A machine-learned model estimated all of the following values to approximate the stated functional; they are not calculations or measurements. Some random noise has been added.

ML-HSE06 puts the defect-pair binding energy (all species neutral, positive for attraction) for the 1NN complex of the Cu_i defect with interstitial W in SiGe (F-43m) at about 0.4 eV.
For the Al3Sc(111)/Ti-ended aluminium diboride-type TiB2(0001) stack with 1.9e14 N atoms per square centimetre between the layers (remark: this method has passed no lab check, and failed one on pairs that react), the impurity-modified work of separation at the ML-r2SCAN+rVV10 level of theory is 3.6 J/m2.
The complex binding energy (sum of the two neutral formation energies minus that of the neutral pair) obtained with ML-HSE06 for the nearest-neighbour configuration of Bi occupying one O site and the Mg vacancy in rock-salt MgO is 4.6 eV.
For reference, the ML-HSE06 pair binding energy (energy of the isolated neutral defects minus that of the neutral pair) for the nearest-neighbour pair of Si on the Te sublattice and Ge at a site normally held by Zn in zinc-blende ZnTe is 2.7 eV.
The ML-HSE06 pair stabilization energy (energy saved by combining two neutral defects into a neutral complex) for a pair of adjacent defects in monolayer MoTe2 comprising the P_Mo substitutional defect and the Nb-on-Te substitution is about 2.8 eV.
The pair binding energy (energy of the isolated neutral defects minus that of the neutral pair) obtained with ML-HSE06 for Si with the Hf interstitial sitting right next to a single Na atom replacing Si is 2.9 eV.
Checked the ML-r2SCAN segregation energy per dopant atom for Ga on the Ge sublattice at the buried interface of YSi-covered Ge(110) (remark: an idealized interface) and got -0.5 eV.
For reference, the ML-r2SCAN relaxed work of adhesion for an overlayer of NiAl(110) on molybdenum disilicide-type MoSi2(001) with Si at an areal density of 14.7 nm^-2 at the buried interface (remark: not checked against measurements) is 1.78 J/m².
